ML estimates for real and hypothetical materials.

La2 O11 Pb7 Zn1 in Pmn2$_1$, substitutional Dy on the Pb site, in the growth that favours it most; ML-r²SCAN+rVV10 with HSE06 band edges (remark: further charges may be stable); defect formation energy at the valence band maximum (q = 0): 2.08 eV
Au1 Ni6 Pt1 in Fm$\bar{3}$m; ML-r²SCAN; Pugh's ratio B/G: 2.39
P2 S6 Sn1 in R3; ML-r²SCAN+rVV10 shifted to the HSE06 gap; optical anisotropy Δn (589 nm): 0.39
Li3 Lu7 in P6$_3$mc; ML-r²SCAN; imaginary dielectric function ε$_2$ (interband only) at 0.5 eV: 61
As1 Hf1 Ni5 in P4/mmm; ML-r²SCAN; σ$_{abs}$/V for a small spherical nanoparticle in water at λ = 700–1350 nm: 3.09 μm²/μm³
ScP3O9 in Cc, at 300 K; ML-r²SCAN; phonon thermal conductivity: 1.45 W m-1 K-1
Mg3SnAu2Ga3 in P-62m; ML-r²SCAN; imaginary dielectric function ε$_2$ (interband only) at 0.75 eV: 67
Pd3 Rh1 Y4 in Pm; ML-r²SCAN; solar energy absorption of an opaque layer: 43.7 %